Neural-network predictions (not calculations)

P63/mmc C(0001) on Cc BiScO3(010) by ML-r2SCAN+rVV10 with HSE06 band edges (remark: this method failed a lab check) → barrier height Φ_Bn 1.15 eV
monoclinic VO(NO₃)₃ (#14), N self-interstitial, in the growth limit that most favours this defect by ML-r2SCAN with HSE06 band edges (remark: further charges may be stable) → midgap formation energy 2.78 eV
MnSnN2 (I-42d), (110) surface, from the bulk band edges by ML-DFT-HSE06 → ionisation energy 5.48 eV
orthorhombic Ba₁₆AsP₇N₂₄ (#64) by ML-DFT-r2SCAN → high-frequency dielectric constant 5.14